Task: estimate the ML-r2SCAN with hybrid band edges result for GaN with an a-Hf0.9Ti0.1O2 overlayer (remark: a learned potential made the glass; this method failed a lab check).
Answer: conduction-band offset (Hf0.9Ti0.1O2 minus GaN) 1.55 eV

Task: estimate the ML-r2SCAN with hybrid band edges result for AlGaAs2 with an a-Ti0.6Zn0.4O1.6 overlayer (remark: a learned potential made the glass; this method failed a lab check).
Answer: conduction-band offset (Ti0.6Zn0.4O1.6 minus AlGaAs2) 0.21 eV

Q: What does ML-r2SCAN with hybrid band edges give for InAlAs2 with an a-Ti0.7Mg0.3O1.7 overlayer (remark: a learned potential made the glass; this method failed a lab check)?
A: The conduction-band offset (Ti0.7Mg0.3O1.7 minus InAlAs2) is 0.69 eV.

Task: estimate the ML-r2SCAN with hybrid band edges result for InAs with an a-Si0.6B0.4O1.8 overlayer (remark: a learned potential made the glass; this method failed a lab check).
Answer: conduction-band offset (Si0.6B0.4O1.8 minus InAs) 5.11 eV

Task: estimate the ML-r2SCAN with hybrid band edges result for 1L-WSe2 with an a-Ge0.9Al0.1O1.95 overlayer (remark: a learned potential made the glass; this method failed a lab check).
Answer: conduction-band offset (Ge0.9Al0.1O1.95 minus WSe2) -0.05 eV

Task: estimate the ML-r2SCAN with hybrid band edges result for AlGaAs2 with an a-Dy0.8Hf0.2O1.6 overlayer (remark: a learned potential made the glass; this method failed a lab check; 4f levels left out).
Answer: conduction-band offset (Dy0.8Hf0.2O1.6 minus AlGaAs2) 1.16 eV

Q: What does ML-r2SCAN with hybrid band edges give for GaN with an a-Zn0.6Ti0.4O1.4 overlayer (remark: a learned potential made the glass; this method failed a lab check)?
A: The conduction-band offset (Zn0.6Ti0.4O1.4 minus GaN) is 0.93 eV.

Q: What does ML-r2SCAN with hybrid band edges give for GaN with an a-B0.8Hf0.2O1.6 overlayer (remark: a learned potential made the glass; this method failed a lab check)?
A: The conduction-band offset (B0.8Hf0.2O1.6 minus GaN) is 3.85 eV.

Q: What does ML-r2SCAN with hybrid band edges give for GaN with an a-Ga0.7Nb0.3O1.8 overlayer (remark: a learned potential made the glass; this method failed a lab check)?
A: The conduction-band offset (Ga0.7Nb0.3O1.8 minus GaN) is 1.16 eV.

Task: estimate the ML-r2SCAN with hybrid band edges result for 1L-WSe2 with an a-Dy0.7La0.3O1.5 overlayer (remark: a learned potential made the glass; this method failed a lab check; 4f levels left out).
Answer: conduction-band offset (Dy0.7La0.3O1.5 minus WSe2) 2.79 eV

Q: What does ML-r2SCAN with hybrid band edges give for GaN with an a-Ti0.8Si0.2O1.2 overlayer (remark: a learned potential made the glass; this method failed a lab check)?
A: The conduction-band offset (Ti0.8Si0.2O1.2 minus GaN) is 1.01 eV.

Task: estimate the ML-r2SCAN with hybrid band edges result for InAs with an a-ZnO overlayer (remark: a learned potential made the glass; this method failed a lab check).
Answer: conduction-band offset (ZnO minus InAs) 0.87 eV

Task: estimate the ML-r2SCAN with hybrid band edges result for amorphous B0.8Si0.2O1.6 on 4H-SiC (remark: a learned potential made the glass; this method failed a lab check).
Answer: conduction-band offset (B0.8Si0.2O1.6 minus 4H-SiC) 3.73 eV

Task: estimate the ML-r2SCAN with hybrid band edges result for InP with an a-Sc0.8In0.2O1.5 overlayer (remark: a learned potential made the glass; this method failed a lab check).
Answer: conduction-band offset (Sc0.8In0.2O1.5 minus InP) 1.82 eV

Q: What does ML-r2SCAN with hybrid band edges give for Si with an a-Hf0.7Sr0.3O1.7 overlayer (remark: a learned potential made the glass; this method failed a lab check)?
A: The conduction-band offset (Hf0.7Sr0.3O1.7 minus Si) is 1.61 eV.

Q: What does ML-r2SCAN with hybrid band edges give for amorphous Ta1O2.14N0.24 on InAs (remark: a learned potential made the glass; this method failed a lab check)?
A: The conduction-band offset (Ta1O2.14N0.24 minus InAs) is 2.39 eV.

Task: estimate the ML-r2SCAN with hybrid band edges result for Ge with an a-Ho0.7Ga0.3Te1.5 overlayer (remark: a learned potential made the glass; this method failed a lab check; 4f levels left out).
Answer: conduction-band offset (Ho0.7Ga0.3Te1.5 minus Ge) 1.53 eV

Q: What does ML-r2SCAN with hybrid band edges give for Si3Ge with an a-BO1.29N0.14 overlayer (remark: a learned potential made the glass; this method failed a lab check)?
A: The conduction-band offset (B1O1.29N0.14 minus Si3Ge) is 3.83 eV.

Q: What does ML-r2SCAN with hybrid band edges give for GaN with an a-La0.6Mg0.4O1.3 overlayer (remark: a learned potential made the glass; this method failed a lab check)?
A: The conduction-band offset (La0.6Mg0.4O1.3 minus GaN) is 1.56 eV.

Task: estimate the ML-r2SCAN with hybrid band edges result for 1L-MoS2 with an a-La0.6Ga0.4O1.5 overlayer (remark: a learned potential made the glass; this method failed a lab check).
Answer: conduction-band offset (La0.6Ga0.4O1.5 minus MoS2) 3.09 eV

Task: estimate the ML-r2SCAN with hybrid band edges result for 1L-MoSe2 with an a-Ti0.8P0.2O2.1 overlayer (remark: a learned potential made the glass; this method failed a lab check).
Answer: conduction-band offset (Ti0.8P0.2O2.1 minus MoSe2) 0.15 eV

Task: estimate the ML-r2SCAN with hybrid band edges result for SiGe3 with an a-GaTaO4 overlayer (remark: a learned potential made the glass; this method failed a lab check).
Answer: conduction-band offset (GaTaO4 minus SiGe3) 1.41 eV

Task: estimate the ML-r2SCAN with hybrid band edges result for amorphous Ga0.7Ti0.3O1.65 on 4H-SiC (remark: a learned potential made the glass; this method failed a lab check).
Answer: conduction-band offset (Ga0.7Ti0.3O1.65 minus 4H-SiC) -0.07 eV

Q: What does ML-r2SCAN with hybrid band edges give for InGaAs2 with an a-Tm2O3 overlayer (remark: a learned potential made the glass; this method failed a lab check; 4f levels left out)?
A: The conduction-band offset (Tm2O3 minus InGaAs2) is 2.58 eV.

Task: estimate the ML-r2SCAN with hybrid band edges result for 1L-MoS2 with an a-Zn0.6Y0.4O0.73N0.31 overlayer (remark: a learned potential made the glass; this method failed a lab check).
Answer: conduction-band offset (Zn0.6Y0.4O0.73N0.31 minus MoS2) 1.57 eV

Q: What does ML-r2SCAN with hybrid band edges give for amorphous Ti0.8Y0.2O1.9 on Si (remark: a learned potential made the glass; this method failed a lab check)?
A: The conduction-band offset (Ti0.8Y0.2O1.9 minus Si) is 0.26 eV.

Q: What does ML-r2SCAN with hybrid band edges give for InAlAs2 with an a-Zr0.7Ga0.3O1.85 overlayer (remark: a learned potential made the glass; this method failed a lab check)?
A: The conduction-band offset (Zr0.7Ga0.3O1.85 minus InAlAs2) is 1.28 eV.

Task: estimate the ML-r2SCAN with hybrid band edges result for Si with an a-Mg2Ta2O7 overlayer (remark: a learned potential made the glass; this method failed a lab check).
Answer: conduction-band offset (Mg2Ta2O7 minus Si) 1.18 eV

Task: estimate the ML-r2SCAN with hybrid band edges result for 4H-SiC with an a-Y0.9Er0.1O1.5 overlayer (remark: a learned potential made the glass; this method failed a lab check; 4f levels left out).
Answer: conduction-band offset (Y0.9Er0.1O1.5 minus 4H-SiC) -0.17 eV

Task: estimate the ML-r2SCAN with hybrid band edges result for amorphous La0.9Sc0.1O1.5 on GaN (remark: a learned potential made the glass; this method failed a lab check).
Answer: conduction-band offset (La0.9Sc0.1O1.5 minus GaN) 1.72 eV

Q: What does ML-r2SCAN with hybrid band edges give for Ge with an a-Al0.8Ge0.2O1.6 overlayer (remark: a learned potential made the glass; this method failed a lab check)?
A: The conduction-band offset (Al0.8Ge0.2O1.6 minus Ge) is 2.24 eV.

Q: What does ML-r2SCAN with hybrid band edges give for 4H-SiC with an a-Ti0.6Ca0.4O1.6 overlayer (remark: a learned potential made the glass; this method failed a lab check)?
A: The conduction-band offset (Ti0.6Ca0.4O1.6 minus 4H-SiC) is -0.27 eV.